Neural-network predictions for materials that may not exist (not simulated directly).

Calculations on Pr<sub>2</sub>BaS<sub>4</sub> [#62] with ML-r2SCAN+rVV10 and HSE06 yield an optical dielectric constant of 5.5.
Calculations on PtAs<sub>2</sub>(110)/KNbO<sub>3</sub>(010), lattice match 3 with ML-r2SCAN+rVV10 (remark: this method failed a lab check) yield a W<sub>sep</sub> of 0.8 J/m2.